Neural-network predictions:

When Cu3MnPd2S6 in Pmmm is calculated with ML-r²SCAN, the shear modulus is 23.5 GPa. When Pm-3m FeCo(110) on Ama2 Sr2GeSe4(010), fit 2 is calculated with ML-r2SCAN+rVV10 with HSE06 band edges (remark: this method failed a lab check), the Schottky barrier height for electrons is 0.68 eV. We ran ML-r2SCAN+rVV10 on a learned potential's paths on Cl migration by the vacancy mechanism in FrCsThCl6 in Pm (charge: -1, path: the easiest) and found that its barrier height for migration is 0.35 eV. When Sc3Ni4Si4 in Immm is calculated with ML-r2SCAN+rVV10, the formation energy per atom is -0.87 eV per atom. We ran ML-r2SCAN with HSE06's shift on amorphous SiO2–Al2O3–MgO (70.3 mol% SiO2, 21.2 mol% Al2O3, 8.5 mol% MgO) (remark: a learned potential made the glass; this method failed a lab check) and found that its predicted E_g (Tauc) is 6.39 eV. We ran ML-r²SCAN on a (010)-oriented surface of Mg3Zn2 intermetallic in #58 and found that its vacuum work function is 3.80 eV. We ran ML-HSE06+SOC on an In0.75Al0.25As0.3125P0.125Sb0.5625/Cd0.6875Mg0.3125S0.25Te0.75 heterostructure grown on CdTe(001) (remark: this method failed a lab check) and found that its conduction band step from In0.75Al0.25As0.3125P0.125Sb0.5625 to Cd0.6875Mg0.3125S0.25Te0.75 is 0.48 eV. When crystalline Tc on amorphous HfO2 with 7 O/nm² between them is calculated with ML-r²SCAN (remark: a learned potential made the glass; this method failed a lab check), the effective work function of the metal on the dielectric is 4.98 eV. We ran ML-r²SCAN on PtSn2 on SiGe(110) and found that its specific interfacial energy is 0.69 J/m2. When a Gd3Si5 contact on AlGaN2(000-1) is calculated with ML-r²SCAN, the specific interfacial energy is 0.43 J/m2. When amorphous Si51Al34Y15 oxide is calculated with ML-r²SCAN (remark: a learned potential made the glass), the static relative permittivity ε_r is 6.93. When a (01-13)-oriented surface of sodium scandium sulfide NaSc2S3 in #164 is calculated with ML-r2SCAN+rVV10, the vacuum work function is 2.94 eV.